Surrogate-model predictions

Calculations on cubic TiN(100) deposited on orthorhombic V3B4(110) with ML-estimated r²SCAN+rVV10 yield a work of separation of 3.81 J/m².

Calculations on cubic YMg(100) deposited on hexagonal Cd(10-11) with ML-estimated r²SCAN+rVV10 yield a work of separation of 2.23 J/m².

Calculations on cubic YZn(110) deposited on hexagonal CdSe(11-20) with ML-estimated r²SCAN+rVV10 (remark: this method failed a lab check: work of separation) yield a work of separation of 1.75 J/m².

Calculations on P4/mbm YB4(110) on Fm-3m LaH2(111) with ML-estimated r²SCAN+rVV10 yield a work of separation of 3.15 J/m².

With ML-estimated r²SCAN+rVV10, we obtain for P4/nmm AcOCl(001) on Fm-3m SrF2(110) a work of separation of 0.46 J/m².

With ML-estimated r²SCAN+rVV10, we obtain for NiAl(110) on LiYF4(112) (scheelite structure) (remark: this method failed a lab check: a work of adhesion's change between two substrates) a work of separation of 0.48 J/m².

With ML-estimated r²SCAN+rVV10, we obtain for γ′-Cu3Al(100) deposited on hexagonal Cd(10-10) a work of separation of 1.87 J/m².

Calculations on cubic CdTe(110) deposited on orthorhombic ZrGeTe4(010) with ML-estimated r²SCAN+rVV10 yield a work of separation of 0.17 J/m².

With ML-estimated r²SCAN+rVV10, we obtain for bcc Li(110) deposited on cubic Ir3Ge7(110) a work of separation of 2.23 J/m².

Calculations on cubic Cs2SnCl6(111) deposited on tetragonal GeO2(100) with ML-estimated r²SCAN+rVV10 yield a work of separation of 0.24 J/m².

With ML-estimated r²SCAN+rVV10, we obtain for cubic ZrC(100) deposited on orthorhombic Nb3B4(001) a work of separation of 3.3 J/m².

Calculations on cubic ZrC(100) deposited on cubic Li2AgSb(100) with ML-estimated r²SCAN+rVV10 (remark: this method failed a lab check: work of separation) yield a work of separation of 1.26 J/m².

With ML-estimated r²SCAN+rVV10, we obtain for bcc Na(100) deposited on tetragonal CsAgO(110) (remark: this method failed a lab check: work of separation) a work of separation of 0.48 J/m².

Calculations on tetragonal Zr3GeO8(001) deposited on tetragonal Sr4As2O(001) with ML-estimated r²SCAN+rVV10 yield a work of separation of 1.11 J/m².

Calculations on hexagonal MnAs(10-11) deposited on anti-ThCr2Si2-type Gd2BiO2(101) with ML-estimated r²SCAN+rVV10 yield a work of separation of 1.35 J/m².

Calculations on Immm V3B4(001) on P63/mmc LiO(10-10) with ML-estimated r²SCAN+rVV10 (remark: this method failed a lab check: work of separation) yield a work of separation of 5.03 J/m².

With ML-estimated r²SCAN+rVV10, we obtain for cubic HfRu(100) deposited on rutile IrO2(100) a work of separation of 5.83 J/m².

Calculations on hexagonal NbB2(10-11) deposited on L10 NbIr(100) with ML-estimated r²SCAN+rVV10 yield a work of separation of 4.1 J/m².

Calculations on the MgF2(100)–Ir(001) interface with ML-estimated r²SCAN+rVV10 (remark: this method failed a lab check: a work of adhesion's change between two substrates) yield a work of separation of 0.53 J/m².

Calculations on orthorhombic SrSn(010) deposited on delafossite PtCoO2(01-12) with ML-estimated r²SCAN+rVV10 yield a work of separation of 1.49 J/m².

Calculations on orthorhombic Ca2Ge(100) deposited on trigonal SrMg2Sb2(10-11) with ML-estimated r²SCAN+rVV10 yield a work of separation of 0.94 J/m².

With ML-estimated r²SCAN+rVV10, we obtain for I4/mmm Y2BiO2(001) on P21/c Ca3WO6(010) (remark: this method failed a lab check: work of separation) a work of separation of 1.93 J/m².

Calculations on I4/mcm Nb5Ge3(110) on P6/mmm YSi2(10-11) with ML-estimated r²SCAN+rVV10 yield a work of separation of 3.01 J/m².

Calculations on rock-salt ThSe(100) deposited on tetragonal SrWO4(001) with ML-estimated r²SCAN+rVV10 (remark: this method failed a lab check: work of separation) yield a work of separation of 0.85 J/m².

Calculations on CsCl-type PrCd(111) deposited on tetragonal SrTiN2(001) with ML-estimated r²SCAN+rVV10 (remark: this method failed a lab check: work of separation) yield a work of separation of 1.24 J/m².

With ML-estimated r²SCAN+rVV10, we obtain for the Ti-ended Ti2GaC(0001)–Al3Sc(111) interface (remark: this method has passed no lab check, and failed one on pairs that react) a work of separation of 3.68 J/m².

Calculations on cubic PdCu3(111) deposited on orthorhombic CaAg(010) with ML-estimated r²SCAN+rVV10 yield a work of separation of 2.27 J/m².

Calculations on cubic InP(100) deposited on rhombohedral GeTe(11-20) with ML-estimated r²SCAN+rVV10 yield a work of separation of 0.84 J/m².

Calculations on cubic NaF(100) deposited on orthorhombic Cd2GeAs4(001) with ML-estimated r²SCAN+rVV10 yield a work of separation of 0.22 J/m².

Calculations on rhombohedral LiTaO3(11-20) deposited on tetragonal CaHCl(001) with ML-estimated r²SCAN+rVV10 yield a work of separation of 0.44 J/m².

Calculations on L12 CuAu3(110) deposited on bcc Cs(110) with ML-estimated r²SCAN+rVV10 yield a work of separation of 1.24 J/m².

Calculations on Pca21 CoAsS(010) on P4mm BaTiO3(110) with ML-estimated r²SCAN+rVV10 yield a work of separation of 1.06 J/m².